Rough figures, taken from calculations and perturbed at random

[approximate HSE06] HfZrO4 [Pc], Y on the Hf sublattice paired with N on the O sublattice at nearest-neighbour distance, an ordered alloy: charge-conserving binding energy for N_O(+3) + Y_Hf(-1) → N_O–Y_Hf(+2) = 0.84 eV
[approximate HSE06] rhombohedral LaAlO3, vacancy of La next to interstitial H (remark: the host may rearrange around v_La–H_i(+2); a lower state of v_La–H_i(+2) may be missing): fixed-charge binding energy for v_La(+1) + H_i(+1) → v_La–H_i(+2) = 2.43 eV
[approximate HSE06] wurtzite AlN, O on N's site next to interstitial H: binding energy (Fermi level at the conduction band's bottom) = 0.23 eV
[approximate HSE06] α-Al2O3, F on O's site next to Zr on Al's site: complex binding energy for total charge -2 = 2.66 eV
[approximate r2SCAN] ZrO2 [P21/c], H interstitial carrying total charge -1, monoclinic: rate-limiting migration barrier (within the (1 0 0) plane) = 1.38 eV
[approximate HSE06] Si, Zn_int with charge 0, diamond-cubic: hopping barrier for long-range diffusion (in all three dimensions) = 0.91 eV
[approximate HSE06] beta-Ga2O3, one S atom in place of a host O atom adjacent to Ti substituting for Ga (remark: S_O–Ti_Ga(+5) may not be converged): +5/+3 ionization level above the VBM = 1.64 eV
[approximate r2SCAN] AlAs [F-43m], interstitial F diffusion, zinc-blende, charge -1: migration barrier (in all three dimensions) = 1.56 eV
[approximate HSE06] rutile SnO2, 1NN complex of Zn occupying one Sn site with Ga substituting for Sn (remark: the host may rearrange around Ga_Sn–Zn_Sn(-1)): complex binding energy, Ga_Sn(-1) + Zn_Sn(0) → Ga_Sn–Zn_Sn(-1) = 0.72 eV
[approximate HSE06] zinc-blende InP, O in place of one P atom beside N substituting for P: binding energy (positive if they attract) (between neutral defects) = 0.3 eV
[approximate HSE06] InGaZnO4 [P2/m], extra, interstitial F atom beside F in place of one O atom, an ordered alloy (remark: F_i can rearrange into a lower defect): energy gain upon F_O(+1) + F_i(0) → F_O–F_i(+1) = 0.22 eV
[approximate HSE06] monoclinic HfO2 [P21/c], complex of a La atom occupying a Hf site and a Li_i interstitial (remark: the host may rearrange around La_Hf(+1)): pair binding energy (La_Hf(+1) + Li_i(+1) → La_Hf–Li_i(+2)) = -0.05 eV
[approximate r2SCAN] CaF2 [Fm-3m], -1 state of interstitially diffusing Sb, fluorite-type (remark: The lowest form's or the saddle's largest moves, in the smaller cell and then in HSE06, add up to over 0.8 Å, so HSE06's value is less sure): migration barrier (in all three dimensions) = 0.47 eV
[approximate HSE06] wurtzite ZnO, first-neighbour pair formed by Li at a site normally held by Zn and Ag at a site normally held by Zn (remark: Li_Zn probably holds its hole too weakly here): binding energy at E_F = mid-gap = 0.34 eV
[approximate HSE06] bulk hexagonal BN, missing N atom beside the B vacancy (remark: the host may rearrange around v_B–v_N(+2); v_B can rearrange into a lower defect): complex binding energy, v_B(0) + v_N(+1) + h⁺ → v_B–v_N(+2) = 3.69 eV
[approximate HSE06] alpha-Ge, complex of a N_Ge substitution and a silicon atom occupying a germanium site: neutral-state association energy = 0.24 eV
[approximate HSE06] HfSiO4 [I41/amd], Al on Si's site next to Si on Hf's site (remark: Al_Si–Si_Hf can rearrange into a lower defect): binding energy in the neutral charge state = 0.96 eV
[approximate HSE06] 2H-MoS2 [P63/mmc], C substituting for S in the first coordination shell of substitutional C on the S site: binding energy (positive if they attract) (C_S(0) + C_S(0) → C_S–C_S(0)) = 0.31 eV
[approximate HSE06] zinc-blende CdTe, Ag occupying one Cd site and a vacancy left by a missing Cd atom side by side (remark: Ag_Cd–v_Cd can rearrange into a lower defect): neutral binding energy = 0.25 eV
[approximate HSE06] wurtzite GaN, complex of an O_N substitution and Sc substituting for Ga: binding energy (Fermi level at the valence band's top) = 0.32 eV
[approximate HSE06] 4H-SiC, single F atom replacing C immediately neighbouring the Si monovacancy: transition level above valence band (0/-1) = 2.16 eV
[approximate HSE06] zinc-blende SiGe [F-43m], interstitial F, an ordered alloy (remark: F_i(+1) can rearrange into a lower defect; F_i can rearrange into a lower defect): +1/-1 thermodynamic level (from VBM) = 0.52 eV
[approximate HSE06] zinc-blende GaAs [F-43m], B at a Ga site next to In in place of one Ga atom: fixed-charge binding energy for B_Ga(0) + In_Ga(0) → B_Ga–In_Ga(0) = 0.31 eV
[approximate HSE06] alpha-quartz SiO2, nearest-neighbor pair of Mg on the Si site and Mg in place of one Si atom (remark: Mg_Si–Mg_Si can rearrange into a lower defect): ε(-1/-2) referenced to the valence band edge = 4.33 eV
[approximate HSE06] wurtzite BeO [P63mc], B substituting for Be next to a vacant O site (remark: B_Be–v_O can rearrange into a lower defect): fixed-charge binding energy for B_Be(+1) + v_O(0) → B_Be–v_O(+1) = -0.13 eV
[approximate r2SCAN] C [Fd-3m], migration of interstitial Hf, diamond-cubic, charge +1, unpaired electrons: 1 (remark: In r2SCAN a form with the displaced host atom further from the guest, or the host further rearranged, lies up to 1.2 eV below the lowest compact form): migration barrier (in all three dimensions) = 2.35 eV
[approximate HSE06] cubic Y2O3 [Ia-3], germanium on the yttrium site: ε(+1/-1) above the valence band maximum = 3.61 eV
[approximate HSE06] c-In2O3, Al on In's site next to Si on In's site: transition level above valence band (+2/+1) = 0.82 eV
[approximate HSE06] MgO [Fm-3m], nearest-neighbor pair of Ga in place of one Mg atom and F at an O site: binding energy with the Fermi level at the valence band's top = -0.6 eV
[approximate HSE06] CuAu-I ordered InGaAs2 [P-4m2], extra H atom between lattice sites and the H_i defect side by side, an ordered alloy: charge-neutral pair binding energy = 1.59 eV
[approximate HSE06] cubic Sc2O3 [Ia-3], substitutional N on the O site directly beside one N atom in place of a host O atom: +1/-2 level relative to the VBM = 3.23 eV
[approximate r2SCAN] TiO2, Be interstitial in charge state +2, anatase: kinetic barrier to long-range diffusion (in all three dimensions) = 1.66 eV